Estimated by a model fitted to DFT

With surrogate r2SCAN+rVV10, we obtain for CdS(110) [F-43m] grown on SrZrO3(001) [Pnma] a work of interfacial separation of 1.07 J m⁻².
Calculations on Mo(110) [Im-3m] grown on YPt2(111) [Fd-3m] with surrogate r2SCAN+rVV10 yield a work of interfacial separation of 4.19 J m⁻².
Calculations on Im-3m W(100) on C2/m Ni3Sn4(001) with surrogate r2SCAN+rVV10 yield a work of interfacial separation of 3.53 J m⁻².
Calculations on Cu2ZnSnS4(001) [I-4] grown on HoN(100) [Fm-3m] with surrogate r2SCAN+rVV10 yield a work of interfacial separation of 1.26 J m⁻².